# Machine-learning estimates for possibly hypothetical materials

## Ba2OS (Cm)
ML-r²SCAN results
absolute value of the hydrostatic piezoelectric charge coefficient: 7.2 pC/N

## zinc nitride fluoride (Zn₂NF) (Pna2₁)
ML-r2SCAN with spin–orbit coupling results
E_g (r2SCAN+SOC): 2.1 eV

## C₁₂H₁₁FO₄S (P-1)
ML-r2SCAN with spin–orbit coupling results
energy separation of the spin-split valence bands: 0.0 meV

## Si₂O₃(SO₄) (Pmn2₁)
ML-r2SCAN+rVV10 results
predicted volume deformation potential of the minimum direct band gap: -1.2 eV

## In₂CrTeO₈ (Cmmm)
ML-r2SCAN+U results
longitudinal elastic wave velocity (v_l): 6.9 km/s

## Ti₂MnAl (I4mm)
ML-r²SCAN results
average phonon frequency ⟨ω⟩: 244 cm-1

## Ta2SSnC (R3m)
ML-r²SCAN results
elastic modulus: 131 GPa

## InCrMo₂O₈ (P-3m1), at 300 K
ML-r2SCAN+U results
median lifetime of heat-carrying phonons: 1.2 ps